Compound & Space group & System & Theory & Remark & Result \\
\hline
a-Ga$_{2}$O$_{3}$-In$_{2}$O$_{3}$-HfO$_{2}$ (molar ratio 37.9:34.5:27.6) & - & - & ML-r2SCAN & a learned potential made the glass & ε$_{s}$ 14.8 \\
AgInTeO & Cc & Ag on the In site & ML-HSE06 & further charges may be stable & ε(-1/0) − E$_{v}$ 0.17 eV \\
W3Zr on amorphous SiO2 & - & - & ML-r2SCAN & a learned potential made the glass; this method failed a lab check & effective gate work function φ$_{m}$,eff 3.86 eV \\
ordered Mg$_{1.5}$Hg$_{0.5}$As$_{7}$ (110) & P4$_{1}$2$_{1}$2 & from the bulk band edges & ML-r2SCAN & - & ionization potential (IP) 5.16 eV \\
SrCaN (strontium calcium nitride) & P2$_{1}$/m & (001) facet & ML-r²SCAN+rVV10 & - & surface energy 0.51 J/m² \\
a-Ta$_{2}$O$_{5}$-HfO$_{2}$-Y$_{2}$O$_{3}$ (molar ratio 35.9:43.8:20.3) & - & - & ML-r²SCAN+rVV10 & a learned potential made the glass & formation energy relative to the pure elements -3.45 eV per atom \\
Ca$_{6}$P$_{2}$N & P2$_{1}$/c & - & ML-r2SCAN & - & intrinsic resistivity at 300 K 81 μΩ-cm \\
Zr$_{5}$Sc$_{4}$Te$_{2}$P$_{7}$ & P$\bar{1}$ & - & ML-r2SCAN & - & free-carrier plasma frequency 2.98 eV \\